formula & theory & density [g/cm³] \\
\hline
germanium-tellurium-selenium glass (38 at.% Ge, 31 at.% Te and 31 at.% Se) & an ML model of a learned potential & 4.81 \\
Si$_{28.2}$Y$_{5.3}$Sc$_{2.1}$O$_{57.9}$N$_{6.4}$ glass & an ML model of a learned potential & 2.82 \\
arsenic-antimony-selenium glass (13 at.% As, 21 at.% Sb and 66 at.% Se) & an ML model of a learned potential & 4.83 \\
amorphous Si61Sc24Sr15 oxide & an ML model of a learned potential & 2.94 \\
germanium-arsenic-tellurium glass (79 at.% Ge, 15 at.% As and 6 at.% Te) & an ML model of a learned potential & 4.96 \\
silicon-antimony-tellurium-selenium glass (6 at.% Si, 14 at.% Sb, 68 at.% Te and 12 at.% Se) & an ML model of a learned potential & 5.49 \\
SiS glass & an ML model of a learned potential & 2.08 \\
Si-Y-Nb-O glass (cation ratio Si:Y:Nb = 58:31:11) & an ML model of a learned potential & 3.45 \\
Si$_{19.6}$Ta$_{12.5}$Al$_{3.6}$O$_{41.9}$N$_{22.5}$ glass & an ML model of a learned potential & 4.66 \\
Si$_{33}$Sc$_{2.7}$La$_{2.3}$O$_{39.8}$N$_{22.4}$ glass & an ML model of a learned potential & 2.95 \\
germanium-arsenic-selenium-sulfur glass (18 at.% Ge, 17 at.% As, 12 at.% Se and 53 at.% S) & an ML model of a learned potential & 2.91 \\
amorphous Si46Al46Sc8 oxide & an ML model of a learned potential & 2.58 \\
Al-Y-Si-Sc-O glass (cation ratio Al:Y:Si:Sc = 58:18:15:9) & an ML model of a learned potential & 3.37 \\
silicon-arsenic-tellurium-selenium glass (22 at.% Si, 31 at.% As, 35 at.% Te and 12 at.% Se) & an ML model of a learned potential & 4.31 \\
amorphous Si71Ta18Al11 oxynitride with 27% N & an ML model of a learned potential & 3.59 \\
arsenic-tellurium-selenium glass (24 at.% As, 11 at.% Te and 65 at.% Se) & an ML model of a learned potential & 4.42 \\
Si$_{31.4}$Sc$_{4.7}$O$_{51.7}$N$_{12.1}$ glass & an ML model of a learned potential & 2.55 \\
amorphous As56S44 & an ML model of a learned potential & 3.37 \\
germanium-silicon-arsenic-tellurium glass (13 at.% Ge, 20 at.% Si, 4 at.% As and 63 at.% Te) & an ML model of a learned potential & 4.64 \\
gallium-germanium-tellurium-sulfur glass (10 at.% Ga, 12 at.% Ge, 45 at.% Te and 33 at.% S) & an ML model of a learned potential & 4.46 \\
Si-La-O glass (cation ratio Si:La = 62:38) & an ML model of a learned potential & 3.95 \\
Si$_{25}$La$_{9.3}$Y$_3$O$_{51.4}$N$_{11.3}$ glass & an ML model of a learned potential & 3.83 \\
amorphous Si95Al5 oxynitride with 26% N & an ML model of a learned potential & 2.50 \\
amorphous Ge28As52S20 & an ML model of a learned potential & 4.28 \\